| formula | symmetry | functional | remark | result |
|---|---|---|---|---|
| CdInSnCl5 | C2/c | ML-HSE06 | - | predicted band gap 3.59 eV |
| Pd3S(110)/TiO2(101) (I41/amd) interface | - | ML-r²SCAN+rVV10 | this method failed a lab check | work of separation 0.90 J/m² |